Estimates, from a fitted model

Table. ML-estimated Young's modulus [GPa].
Zr2SN: 260
YB5.85Fe0.05: 200
titanium zirconium boride Ti0.4Zr0.6B2 (P6/mmm): 541
potassium manganese oxide KMn2O4: 90
V0.32Ti0.68C: 480
Nb2Zr3C3N2: 440
intermetallic Cr3Ni: 260
Ba2GeO4: 90
FePt2Sn: 120
titanium iridium sulfide Ti2IrS: 200
Gd3P4S16Ag3: 49
Hf0.2Ti0.8: 120
LaPd4Y12: 45
Mn0.34Ni0.66O: 190
LiNi2O4: 110
Nb3H7C7N3: 73